Estimates for ideal, clean interfaces

Task: estimate the estimated r2SCAN+rVV10 result for the cubic ScAl3 (111)/CsCl-type TbZn (110) interface.
Answer: ideal work of separation 2.22 J/m2

Q: What does estimated r2SCAN+rVV10 give for the rhombohedral KErTe2 (0001)/cubic ZnS (111)A interface?
A: The ideal work of separation is 0.31 J/m2.

Q: What does estimated r2SCAN+rVV10 give for Pnma Pt3Ge2(100) on I41/a CaZnF4(112) (remark: this method failed a lab check: work of separation)?
A: The ideal work of separation is 0.73 J/m2.

Task: estimate the estimated r2SCAN+rVV10 result for P4/n SrBr2(100) on R-3m NaInSe2(01-12).
Answer: ideal work of separation 0.64 J/m2

Q: What does estimated r2SCAN+rVV10 give for Ia-3d Y3Al5O12(100) on Pnnm CaCl2(010)?
A: The ideal work of separation is 0.71 J/m2.

Q: What does estimated r2SCAN+rVV10 give for the tetragonal Mo2B (211)/tetragonal PtS (101) interface (remark: this method failed a lab check: work of separation)?
A: The ideal work of separation is 2.86 J/m2.

Task: estimate the estimated r2SCAN+rVV10 result for the cubic Fe4N (111)/tetragonal Ir3Si (101) interface.
Answer: ideal work of separation 5.34 J/m2

Q: What does estimated r2SCAN+rVV10 give for Fm-3m Cu(111) on P63/mmc Co(10-11)?
A: The ideal work of separation is 4 J/m2.

Q: What does estimated r2SCAN+rVV10 give for Pt(001) on BeO(10−10) (wurtzite structure) (remark: this method failed a lab check: a work of adhesion's change between two substrates)?
A: The ideal work of separation is 0.86 J/m2.

Q: What does estimated r2SCAN+rVV10 give for the zinc-blende ZnTe (110)/rhombohedral Al2O3 (01-12) interface?
A: The ideal work of separation is 0.29 J/m2.

Task: estimate the estimated r2SCAN+rVV10 result for the CaCu5-type YCo5 (0001)/hexagonal WS2 (0001) interface (remark: this method failed a lab check: work of separation).
Answer: ideal work of separation 1.51 J/m2

Task: estimate the estimated r2SCAN+rVV10 result for the Al-terminated Ta2AlC (0001) (211 MAX type)/Nb (110) interface (remark: this method has passed no lab check, and failed one on pairs that react).
Answer: ideal work of separation 4.1 J/m2

Task: estimate the estimated r2SCAN+rVV10 result for the orthorhombic ZrPtGe (101)/cubic BaNbO3 (100) interface.
Answer: ideal work of separation 1.96 J/m2

Q: What does estimated r2SCAN+rVV10 give for the tetragonal TaMoN (001)/orthorhombic SrRuO3 (010) interface?
A: The ideal work of separation is 1.96 J/m2.

Q: What does estimated r2SCAN+rVV10 give for the hexagonal HfB2 (0001)/orthorhombic SrCaSi (001) interface (remark: this method failed a lab check: work of separation)?
A: The ideal work of separation is 2.21 J/m2.

Task: estimate the estimated r2SCAN+rVV10 result for P-43m Cu3TaS4(110) on Pnma NaMgF3(001).
Answer: ideal work of separation 0.64 J/m2

Task: estimate the estimated r2SCAN+rVV10 result for the hexagonal Mg (0001)/tetragonal CoPt (001) interface.
Answer: ideal work of separation 3.42 J/m2

Task: estimate the estimated r2SCAN+rVV10 result for the tetragonal SnO2 (100)/cubic RbCl (110) interface.
Answer: ideal work of separation 0.78 J/m2

Task: estimate the estimated r2SCAN+rVV10 result for R-3m RbErO2(10-14) on Fm-3m K2SiF6(110).
Answer: ideal work of separation 0.42 J/m2

Q: What does estimated r2SCAN+rVV10 give for the BiOCl (001) (matlockite type)/Nb (110) interface (remark: this method failed a lab check: a work of adhesion's change between two substrates)?
A: The ideal work of separation is 1.2 J/m2.

Task: estimate the estimated r2SCAN+rVV10 result for the NiAs-type RhTe (10-10)/rhombohedral Ni3Se2 (10-11) interface.
Answer: ideal work of separation 0.56 J/m2

Q: What does estimated r2SCAN+rVV10 give for the orthorhombic TiSi (001)/cubic ZnSe (110) interface (remark: this method failed a lab check: work of separation)?
A: The ideal work of separation is 0.78 J/m2.

Task: estimate the estimated r2SCAN+rVV10 result for the enargite-type Cu3PSe4 (010)/hexagonal Li3P (10-10) interface.
Answer: ideal work of separation 0.56 J/m2

Task: estimate the estimated r2SCAN+rVV10 result for the β′-TaRu (111)/trigonal Ti6O (0001) interface.
Answer: ideal work of separation 5.05 J/m2